Approximate values: calculated results with some random noise added.

In approximate HSE06, the Eb for neutral defects (> 0 is attractive) associated with the C_O–Ga_Al pair in α-Al₂O₃ (R3̄c) is 0.40 eV.
Q: What is the approximate HSE06 Eb for neutral defects (> 0 is attractive) for the Zn_Ga–V_Ga pair in ZnGaInO₄ (P2/m, alloy in an ordered configuration) (remark: the host may rearrange around Zn_Ga–v_Ga(0); the host may rearrange around v_Ga(0); v_Ga can rearrange into a lower defect)? A: 0.75 eV.
The approximate HSE06 data give the Eb for neutral defects (> 0 is attractive) for the Hf_Zr–Y_Zr pair in m-ZrO₂ as about 0.33 eV.
For reference, the approximate HSE06 Eb for neutral defects (> 0 is attractive) for the In_Hf–Sn_Hf pair in monoclinic HfO₂ (P2₁/c) is about 0.00 eV.
Using approximate HSE06, we find that the Eb for neutral defects (> 0 is attractive) for P on Si's site next to interstitial H in ZrSiO4 (I41/amd) is 2.8 eV.
If you need the Eb for neutral defects (> 0 is attractive) for the Cl_S–V_Zn pair in cubic ZnS, approximate HSE06 gives about 3.3 eV.
In the case of Cl on O's site next to Sn on Ga's site in beta-Ga2O3 (C2/m), the Eb for neutral defects (> 0 is attractive) from approximate HSE06 is about -1.01 eV.
When a vacancy of W next to interstitial H in 2H-WS2 (P63/mmc) is treated with approximate HSE06, the Eb for neutral defects (> 0 is attractive) is about 2.28 eV.
Going by approximate HSE06, the Eb for neutral defects (> 0 is attractive) for the C_O–Ti_Ga pair in β-Ga₂O₃ (C2/m) should be about 0.1 eV.
The table lists the approximate HSE06 Eb for neutral defects (> 0 is attractive) for the Nb_Ti–V_O pair in rutile TiO₂ (remark: sensitive to the host's soft mode) as -0.50 eV.
